{"compound": "crystalline Zr3ScN4 on top of Al2O3", "method": "ML-r2SCAN", "remark": "a learned potential made the glass; this method failed a lab check", "effective gate work function φ_m,eff [eV]": 3.07}
{"compound": "Sb on top of Al2O3", "method": "ML-r2SCAN", "remark": "a learned potential made the glass; this method failed a lab check", "effective gate work function φ_m,eff [eV]": 4.48}